# Predictions of a model fitted to DFT (not first-principles results)

ML-r2SCAN + SOC gives UCs$_6$O$_6$ (R$\bar{3}$) a SOC-induced valence-band spin splitting of 0.00 meV.

ML-r2SCAN + SOC predicts that CsNaMg2As2 (P4mm) has a SOC-induced valence-band spin splitting of 0.01 meV.

ML-r2SCAN + SOC predicts that Si$_{18}$H$_{24}$Cl$_2$O$_4$ (Cm) has a SOC-induced valence-band spin splitting of 0.04 meV.

ML-r2SCAN + SOC gives C$_8$H$_9$N$_3$S (P2$_1$) a SOC-induced valence-band spin splitting of 0.03 meV.